Surrogate-model predictions

[ML-predicted r2SCAN+rVV10] hexagonal Cd(0001) deposited on cubic Rb3AuO(110) (remark: this method failed a lab check: work of separation): work of separation per unit area = 0.6 J/m^2
[ML-predicted r2SCAN+rVV10] monoclinic HfS3(001) deposited on triclinic HfZrO4(001) [baddeleyite (001)]: work of separation per unit area = 0.3 J/m^2
[ML-predicted r2SCAN+rVV10] film of Au(111) on HfO2(110) (polar orthorhombic hafnia type) (remark: this method failed a lab check: a work of adhesion's change between two substrates): interface separation energy = 1 J/m^2
[ML-predicted r2SCAN+rVV10] F-43m GaAs(110) on P63mc PbI2(0001): work of separation per unit area = 0.2 J/m^2
[ML-predicted r2SCAN+rVV10] L21 Co2MnAl(100) deposited on trigonal SnSe2(0001) (remark: this method failed a lab check: work of separation): work of separation per unit area = 2.5 J/m^2
[ML-predicted r2SCAN+rVV10] P-3m1 ZrTe2(0001) on P21/m Pt6Si5(001): work of separation per unit area = 1 J/m^2
[ML-predicted r2SCAN+rVV10] film of Al(001) on fluorite-type CeO2(111) (remark: this method failed a lab check: a work of adhesion's change between two substrates): interface separation energy = 1.8 J/m^2
[ML-predicted r2SCAN+rVV10] rhombohedral Ti5Al2C3(0001) deposited on hexagonal Zr5Ge3(10-10): work of separation per unit area = 3.8 J/m^2
[ML-predicted r2SCAN+rVV10] tetragonal FePt(001) deposited on rhombohedral Ni3S2(01-12): work of separation per unit area = 3.7 J/m^2
[ML-predicted r2SCAN+rVV10] MAX-phase V2GaC(10-10) deposited on fcc Co(110): work of separation per unit area = 2.8 J/m^2
[ML-predicted r2SCAN+rVV10] cubic Ir(111) deposited on cubic YMg(100): work of separation per unit area = 4.3 J/m^2
[ML-predicted r2SCAN+rVV10] monoclinic NbSb2(20-1) deposited on hexagonal NbB2(10-11): work of separation per unit area = 1.7 J/m^2